Machine-learning estimates, not calculations

{"compound": "GeO2", "space_group": "P42/mnm", "system": "Fe migration by the interstitial mechanism, rutile, charge +2", "method": "estimated HSE06", "migration barrier [eV]": 0.66}
{"compound": "HfSiO₄", "space_group": "I4₁/amd, no. 141", "system": "diffusion of interstitial vanadium, zircon-type, net charge +5", "method": "ML-predicted DFT (r2SCAN)", "migration barrier [eV]": 1.19}